Machine-learning estimates for materials that may not exist (not simulated directly).

Compound, Space group, System, Method, Remark, Result
LaP(100) (Fm-3m) contacted by Co(0001) (P6_3/mmc), -, -, ML-r2SCAN+rVV10 with HSE06 band edges, this method failed a lab check, electron barrier -0.5 eV
YCuO2(10-10) (P6_3/mmc) on a Ba2OTe(001) (P4/nmm) substrate, -, -, ML-r2SCAN+rVV10, this method failed a lab check, work of separation 0.5 J/m²
a-SiO2/a-HfO2 interface with Pm–Y oxide interlayer (cation ratio 75:25), -, -, ML-r²SCAN, a learned potential made the glass; this method failed a lab check; the HfO2 is largely crystalline, threshold shift -0.52 V
C4H4RhN10, Pbcn, -, ML-r2SCAN+rVV10, -, predicted band gap 0.7 eV
FePdPt2O6, Cmmm, "(010) surface, from the bulk band edges", ML-r²SCAN, -, ionization potential 5.1 eV
AlTc4OsSi2, I4/mcm, (0 0 1) facet, ML-r²SCAN, -, work function 4.4 eV
TiO2(112) (I4_1/amd)/AgTcO4(001) (I4_1/a) interface, -, -, ML-r2SCAN+rVV10 with HSE06 band edges, -, valence offset (film less substrate) 0.1 eV
Mg3K2Cl8, C2/m, -, ML-r2SCAN+rVV10, -, hole mass 6 m_e
CdTe (cadmium(II) telluride), F-43m, H interstitial, "an ML model of the study of a defect (r2SCAN, against HSE06's band edges)", further charges may be stable, "defect's formation energy in mid-gap, under the growth that favours it 1.9 eV"
Au10Co2In2NbSe5, Pmm2, -, ML-r²SCAN, -, predicted band gap 0.0 eV
ordered MgTe0.2S0.8, I4/mmm, -, ML-HSE06, -, predicted band gap 2.3 eV
Pd3TiSr2As4, P-4m2, -, ML-r²SCAN, -, energy of formation -0.9 eV per atom